Surrogate-model predictions

1. 3C-SiC, K substituting C and migrating via a C vacancy in charge state +1: ML-predicted HSE06 migration barrier 4.53 eV